CdZn<sub>3</sub>S<sub>4</sub> (P-43m, No. 215), (100) slab, from the bulk band edges
functional: ML-HSE06
E<sub>vac</sub> − E<sub>VBM</sub>: 6.27 eV

Y2O2Se (P-3m1), (0001) surface, from the bulk band edges
functional: ML-r²SCAN
E<sub>vac</sub> − E<sub>VBM</sub>: 4.75 eV

CaAg<sub>2</sub>SiF<sub>8</sub> (P2/m, No. 10), (110) slab, from the bulk band edges
functional: ML-r²SCAN
E<sub>vac</sub> − E<sub>VBM</sub>: 6.37 eV

Li2SnF6 (P42/mnm), (001) surface, from the bulk band edges
functional: ML-HSE06
E<sub>vac</sub> − E<sub>VBM</sub>: 10.07 eV

tetragonal Na2FeMoO4(101) (I41/amd), from the bulk band edges
functional: ML-r2SCAN+U
E<sub>vac</sub> − E<sub>VBM</sub>: 3.05 eV

ScN (Fm-3m, No. 225), (110) slab, from the bulk band edges
functional: ML-r²SCAN
E<sub>vac</sub> − E<sub>VBM</sub>: 3.63 eV

VWS8 (P1), (210) surface, from the bulk band edges
functional: ML-HSE06
E<sub>vac</sub> − E<sub>VBM</sub>: 5.68 eV

Rb<sub>2</sub>As<sub>3</sub> (Fmmm, No. 69), (010) slab, from the bulk band edges
functional: ML-r²SCAN
E<sub>vac</sub> − E<sub>VBM</sub>: 2.25 eV

BaAg<sub>2</sub>SiSe<sub>2</sub>S<sub>2</sub> (C2, No. 5), (11-1) slab, from the bulk band edges
functional: ML-r²SCAN
E<sub>vac</sub> − E<sub>VBM</sub>: 3.94 eV

Sn<sub>2</sub>GeSi (P2/m, No. 10), (001) slab, from the bulk band edges
functional: ML-HSE06
E<sub>vac</sub> − E<sub>VBM</sub>: 4.63 eV

Sr<sub>3</sub>NiV<sub>2</sub>O<sub>9</sub> (P-3m1, No. 164), (01-12) slab, from the bulk band edges
functional: ML-HSE06
E<sub>vac</sub> − E<sub>VBM</sub>: 6.59 eV

Ba<sub>3</sub>V<sub>2</sub>Se<sub>8</sub> (R-3m, No. 166), (01-15) slab, from the bulk band edges
functional: ML-HSE06
E<sub>vac</sub> − E<sub>VBM</sub>: 5.62 eV

AgGaGeO4 (I-4), (100) surface, from the bulk band edges
functional: ML-r²SCAN
E<sub>vac</sub> − E<sub>VBM</sub>: 7.74 eV

CuHgSBr (Pmma, No. 51), (011) slab, from the bulk band edges
functional: ML-HSE06
E<sub>vac</sub> − E<sub>VBM</sub>: 6.05 eV

Na<sub>2</sub>Cu<sub>2</sub>TeO<sub>6</sub> (C2/m, No. 12), (001) slab, from the bulk band edges
functional: ML-r²SCAN
E<sub>vac</sub> − E<sub>VBM</sub>: 3.04 eV

Zr<sub>4</sub>TiSnO<sub>12</sub> (Pm, No. 6), (010) slab, from the bulk band edges
functional: ML-HSE06
E<sub>vac</sub> − E<sub>VBM</sub>: 8.37 eV